We used a machine-learned model to estimate what the named method would give for every value below; these are not calculations or measurements. Some random noise has been added.

Modelling Bi on O's site next to Pt on Al's site in theta-Al2O3 (C2/m) with ML-estimated HSE06, one finds that the binding energy of the complex for neutral pair from neutral constituents (positive = bound) is about 2.00 eV.
According to ML-estimated r²SCAN+rVV10, the film-substrate work of separation (including relaxation, with the impurity remaining on the surface where it is more stable) for the Sn (100)/W-terminated CuAl2-structured W₂B (001) boundary decorated with Cl impurities at 1.2e15 cm⁻² (remark: this method has passed no lab check, and failed one on pairs that react) equals about 0.60 J/m2.
Property: binding energy (positive if they attract) (between neutral defects); system: Pd substituting for Mg next to an interstitial B atom (Pd_Mg–B_i) in rock-salt MgO; ML-estimated HSE06 value: 4.01 eV.
For a system consisting of the Cu (001)/HfO₂ (1̄11) (baddeleyite type) interface with S at 6.9 atoms per nm² (remark: this method failed a lab check: a work of adhesion's change between two substrates), the ML-estimated r²SCAN+rVV10 relaxed separation energy per unit area is 0.54 J/m2.
Q: What is the ML-estimated HSE06 complex binding energy (neutral defects, positive = bound) for a defect pair of an arsenic atom occupying a sulfur lattice site and a carbon atom occupying a sulfur lattice site in molybdenite (MoS$_2$) (P6$_3$/mmc, #194)? A: about 0.02 eV.
The ML-estimated HSE06 result for the complex binding energy (energy cost of separating the pair) for neutral defects of a pair made of Pt at the Ga position and the P vacancy (Pt_Ga–V_P) in zinc-blende gallium phosphide (F-43m) is 1.9 eV.
Estimated complex binding energy for neutral defects (positive means attraction) for the Bi–Ni complex (Bi_O–Niᵢ) in C-type O₃Sc₂ (ML-estimated HSE06): 3.71 eV.
Next is Cl on C's site next to Ga on Si's site in 4H-SiC (P63mc), where ML-estimated HSE06 puts the pairing energy (neutral defects, positive if bound) at 4.3 eV.
ML-estimated HSE06 puts the interstitial trapping energy (energy before capture minus energy after, neutral charge states throughout) for α-Ge containing an extra C atom between lattice sites attached to a vacant site bordered by four B in substitutional positions at 3.7 eV.
The ML-estimated HSE06 data give the binding energy for neutral pair from neutral constituents (positive = bound) for the (H(Ge) + O(i)) complex in zinc-blende SiGe (ordered mixed crystal) as 2.22 eV.
Going by ML-estimated HSE06, the E$_b$ (energy cost of separating the pair) for neutral pair from neutral constituents for iron in an interstitial position adjacent to chromium in an interstitial position in diamond-cubic germanium (Fd$\bar{3}$m) should be about 1.9 eV.
Next is the interface between Pd (111) and C-terminated tungsten carbide-structured WC (0001) containing C at a dose of 2.3e14 cm^-2 (remark: not checked against measurements), where ML-estimated r2SCAN puts the film-substrate work of separation (including relaxation, with the impurity remaining on the surface where it is more stable) at 3.38 J/m2.
Result for substitutional In placed at the Ni₂Si-on-Ge (110) interface (remark: an idealized interface), ML-estimated r2SCAN level, segregation energy (best interface site versus semiconductor bulk, negative values favour pile-up): -0.88 eV.
